Learned estimates of DFT results for real and hypothetical materials (not first-principles results)

Calculations on the (010) surface of LaFeAlTiN2 [P21/m] with ML-PBEsol yield a surface energy γ of 1.46 J m-2.
With ML-RPBE, we obtain for the (001) surface plane of calcium indium nitride (Ca7In3N2) [Cmmm, No. 65] an E_ad of C using RPBE of 2.89 eV.
Calculations on sodium bismuth selenide (NaBiSe2) [Fd-3m, No. 227] with ML-r²SCAN+rVV10 yield an ε_s of 54.1.
Calculations on Nb(Hf) in calcium bismuth hafnium oxide (CaBi2HfO6) [R3, No. 146] with ML-HSE06 (remark: further charges may be stable) yield a (−/0) defect level above the top of the valence band of 3.30 eV.